Surrogate-model predictions

* cubic TbHg(110)/chalcopyrite CuAlTe$_2$(110) stack: ML-r²SCAN+rVV10 (remark: this method failed a lab check: work of separation) work of separation 1.39 J/m²
* orthorhombic Pt2Ge3(100) on top of cubic K2PtCl6(111): ML-r²SCAN+rVV10 (remark: this method failed a lab check: work of separation) work of separation 0.84 J/m²
* rhombohedral Ba$_2$PCl(0001)/cubic GaP(111)B stack: ML-r²SCAN+rVV10 work of separation 0.39 J/m²
* tetragonal InGaP$_2$(112) [zincblende (110)]/monoclinic Cu$_2$SnS$_3$(010) stack: ML-r²SCAN+rVV10 work of separation 1.63 J/m²
* hexagonal VB$_2$(10$\bar{1}$1)/tetragonal Ta$_2$Ni(101) stack: ML-r²SCAN+rVV10 work of separation 4.6 J/m²
* cubic NbC(100)/PbFCl-type BaHBr(001) stack: ML-r²SCAN+rVV10 (remark: this method failed a lab check: work of separation) work of separation 0.5 J/m²
* tetragonal Fe$_2$B(211)/cubic TlBr(110) stack: ML-r²SCAN+rVV10 (remark: this method failed a lab check: work of separation) work of separation 0.78 J/m²
* rhombohedral Y$_6$WO$_{12}$(11$\bar{2}$0)/rhombohedral RbHoO$_2$(10$\bar{1}$4) stack: ML-r²SCAN+rVV10 work of separation 1.11 J/m²
* cubic InP(111)B/rhombohedral MoS$_2$(0001) stack: ML-r²SCAN+rVV10 work of separation 0.26 J/m²
* MAX-phase V$_2$GaC(0001)/tetragonal CuAlS$_2$(110) stack: ML-r²SCAN+rVV10 (remark: this method failed a lab check: work of separation) work of separation 2.7 J/m²
* Cmcm HfTe5(010) on Fm-3m Mg2Si(111): ML-r²SCAN+rVV10 (remark: this method failed a lab check: work of separation) work of separation 0.41 J/m²
* interface between Pt(001) and orthorhombic perovskite-type LaGaO$_3$(010): ML-r²SCAN+rVV10 (remark: this method failed a lab check: a work of adhesion's change between two substrates) work of separation 2.19 J/m²